Estimates, from a fitted model

For each compound: ML-estimated lattice parameter a [ångströms]; ML-estimated Debye temperature Θ_D [kelvin]; ML-estimated thermal conductivity [W/(m K)]; ML-estimated incompressibility [GPa]; ML-estimated temperature of fusion [kelvins]
Ag2Sn9Pd14 (space group I4/m): 8.3, 220, 18, 125, 1223
Sr5Eu8Zn4O21 (space group I4/m): 7.6, 360, 3.0, 121, 1976
Al3Ta2N6 (space group I4/mmm): 3.77, 570, 13, 236, 2192
BaLa2CuSe5 (space group I4/mcm): 8.7, 220, 0.8, 53, 1602
NaNi0.91Co0.09As (space group P4/nmm): 4.14, 260, 7.5, 49.5, 1078
AlPtI4 (space group I-4): 7.5, 120, 0.9, 14.7, 681
EuCu1.6744Fe0.1456Bi2 (space group P4/nmm): 5.36, 150, 7.9, 49.0, 978
Ni3Ga2S2 (space group R-3m): 5.54, 320, 13, 95, 1092
Cr6Fe7 (space group R-3m): 4.92, 500, 5.8, 193, 1565
Sc12Fe4.1Pb0.9 (space group I4/mmm): 8.8, 310, 2.1, 73, 1308
Ca3.73Ho0.27Bi3 (space group I-43d): 10.2, 190, 0.73, 41.9, 1562
MnCu2Ni (space group Fm-3m): 4.64, 350, 70, 124, 1312
SrTmCoS4 (space group I4/mmm): 8.1, 280, 1.5, 63, 1527
Zr3H12BN (space group R3m): 7.2, 480, 4.4, 66, 989
HoGaB (space group P6/mmm): 3.71, 400, 24, 111, 1765
YGa1.96Al0.04 (space group P6/mmm): 4.27, 340, 19, 75, 1595